# Neural-network predictions for real and hypothetical materials (not calculations)

formula, space group, case, functional, remark, result
HfTiCd2In4N8, "P21/c, no. 14", -, ML-GW (G₀W₀@HSE06), -, estimated band gap 1.95 eV
monolayer InSe on Zn(10-10), -, -, ML-r2SCAN+rVV10, -, unrelaxed work of separation 0.33 J/m²
Bi9B3Sb3SO27, "Cmmm, no. 65", -, ML-r2SCAN, -, plasma frequency 1.29 eV
Fe3Rh2(103) surface, "I4/mmm, no. 139", -, ML-r2SCAN, -, surface energy 2.41 J/m²
Rb2MnSb2Te6, "C2/m, no. 12", -, ML-r2SCAN+rVV10, -, estimated band gap 0.30 eV
Zr2Ta3Re(12-32) surface, "R-3m, no. 166", -, ML-LDA, -, surface energy 2.89 J/m²
BaCa(CO3)2, "P21/m, no. 11", -, ML-TASK, -, estimated band gap 6.61 eV
PbAl2O4, "Ama2, no. 40", -, ML-HSE06, -, estimated band gap 5.31 eV
"Si-Ta-O-N glass (cation ratio Si:Ta = 84:16, N/(N+O) = 0.05)", -, -, ML-r2SCAN, a learned potential made the glass, estimated gap with tail states 3.31 eV
Na7ZrZn21, "P6/mmm, no. 191", -, ML-r2SCAN, -, formation energy -0.05 eV per atom
ZrSiS/single-layer ZrNCl junction, -, -, ML-r2SCAN+rVV10 with HSE06 band edges, this method failed a lab check, electron barrier 0.34 eV
CsCaPSe4, "P21/m, no. 11", -, ML-r2SCAN+rVV10, -, estimated band gap 1.89 eV
La2NBr2F, "Ibam, no. 72", -, ML-r2SCAN, without LO-TO splitting, highest zone-center phonon 550 cm⁻¹
KLa4CeTe4(021) surface, "P2/m, no. 10", -, ML-r2SCAN+rVV10, -, work function 2.70 eV
In0.66W0.27Sc0.07Ox glass, -, -, ML-r2SCAN, a learned potential made the glass, static dielectric constant 16.2
BaC2O4, "Fd-3m, no. 227", "barium antisite on the carbon site (Ba(C)), growth conditions most conducive to defect formation", ML-r2SCAN with HSE06 band edges, further charges may be stable, formation energy with Fermi level in mid gap 4.00 eV
Cu3Au(111) on MgGa2O4(001) (spinel structure), -, -, ML-r2SCAN+rVV10 with HSE06 band edges, -, electron barrier 1.78 eV
La4RhAl12, "Im-3m, no. 229", -, ML-r2SCAN, -, plasma frequency 3.27 eV
"Ge–Te–S glass (19 at.% Ge, 52 at.% Te and 29 at.% S)", -, -, ML-r2SCAN+rVV10, a learned potential made the glass, formation energy -0.06 eV/atom
B0.36Si0.33Ba0.31Ox glass, -, -, ML-r2SCAN, a learned potential made the glass, static dielectric constant 8.0
Tl–Se glass (12 at.% Tl and 88 at.% Se), -, -, ML-r2SCAN+rVV10, a learned potential made the glass, formation energy 0.03 eV/atom
tetragonal MnPd (001) on a cubic Li (100) substrate, -, -, ML-r2SCAN+rVV10, this method failed a lab check, work of separation 2.54 J/m²
Nd2RhPt3, "R-3m, no. 166", -, ML-r2SCAN, -, shear modulus 63 GPa
Al, P63/mmc, dilute V solute, ML-r2SCAN, -, heat of solution from its element -0.62 eV
a-SiO2/a-HfO2 (oxide layer: 75% Zr + 25% Ti), -, -, ML-r2SCAN, a learned potential made the glass; this method failed a lab check; the HfO2 is largely crystalline, threshold shift -0.063 V
HfO2 (110) (Pca21) on trigonal GeO2 (10-11), -, -, ML-r2SCAN+rVV10 with HSE06 band edges, -, valence offset (film less substrate) 1.03 eV
Ag2CdGeTe2Se2, C2, Sr on Ag's site, ML-HSE06, further charges may be stable, transition level above valence band (+1/0) 0.78 eV
Ba6Te5S, C2/m, -, ML-HSE06, -, electronic permittivity 5.12
Mn6V5O20, R32, -, ML-r2SCAN+U and HSE06, -, static dielectric constant 12.6
Al3Sc(111) on MgF2(101) (rutile structure), -, -, ML-r2SCAN+rVV10 with HSE06 band edges, -, electron barrier 2.66 eV
Ba0.5Sr0.5Hf0.25Sn0.75O3/Sr0.5Pb0.5HfO3 on Sr0.5Pb0.5Zr0.25Hf0.75O3(001), -, -, an ML model of a dielectric-dependent hybrid with spin–orbit coupling, this method failed a lab check, hole barrier from the first layer into the second -1.33 eV
"Ba0.5Ca0.5SnO3/Ba0.5Ca0.5ZrO3 heterojunction, strained to LaInO3 (001)", -, -, an ML model of a dielectric-dependent hybrid with spin–orbit coupling, this method failed a lab check, electron barrier from the first layer into the second 2.09 eV